formula	space group	method	result
monoclinic RbLa(SO4)2	No. 13	ML-r²SCAN	high-frequency relative permittivity 2.63
scheelite-type ErVO4	-	ML-r²SCAN	electronic dielectric permittivity ε_el (r2SCAN meta-GGA) 4.73
triclinic Sr5Mo2N7	No. 2	ML-r²SCAN	high-frequency relative permittivity 5.32
monoclinic Li2S	No. 10	ML-r²SCAN	high-frequency relative permittivity 3.72